Estimates for ideal, clean interfaces

estimated r2SCAN+rVV10 gives I41md NbAs(103) on Cmcm ZrTe5(010) a work of separation of 0.51 J/m².
estimated r2SCAN+rVV10 predicts that a hexagonal BaAg₅(112̄1)/monoclinic Pt₃Si(111̄) stack has a work of separation of 2.41 J/m².
estimated r2SCAN+rVV10 predicts that a hexagonal AlN(101̄0)/orthorhombic Sr₂Si(100) stack has a work of separation of 1.4 J/m².
estimated r2SCAN+rVV10 gives a bcc Nb(110)/hexagonal BaAgP(101̄0) stack (remark: this method failed a lab check: work of separation) a work of separation of 2 J/m².
estimated r2SCAN+rVV10 predicts that an orthorhombic Mo₂C(101)/hexagonal HfB₂(101̄1) stack has a work of separation of 4.31 J/m².
estimated r2SCAN+rVV10 gives Cd(0001) in contact with ruthenium diboride-structured RuB₂(210) (remark: this method has passed no lab check, and failed one on pairs that react) a work of separation of 1.92 J/m².
estimated r2SCAN+rVV10 gives Ce(111) in contact with orthorhombic perovskite-structured CaSnO₃(001) (remark: this method failed a lab check: a work of adhesion's change between two substrates) a work of separation of 3.75 J/m².
estimated r2SCAN+rVV10 gives C2/m As2Te3(201) on F-43m ZnTe(110) a work of separation of 0.23 J/m².